compound  system  theory  solution energy relative to the elemental solute [eV]
bcc indium metal  single hafnium impurity atom  ML-DFT (r2SCAN)  0.14